Calculated results with some random noise added

## monoclinic hafnium oxide, (Sr_Hf–Y_Hf) defect complex
approximate HSE06 hybrid DFT results
remark: the host may rearrange around Sr_Hf–Y_Hf(0); the host may rearrange around Sr_Hf(+1)
complex binding energy (Sr_Hf⁺ + Y_Hf⁻ ⇌ (Sr_Hf-Y_Hf)⁰, positive = bound): -0.08 eV